Approximate values from a learned model for real and hypothetical materials (not simulated directly):

crystal; theory; interfacial energy per unit area (γ_int) [J m-2]
Sc5Sn3–β-Ga2O3(100) interface; ML-r2SCAN meta-GGA; -4.3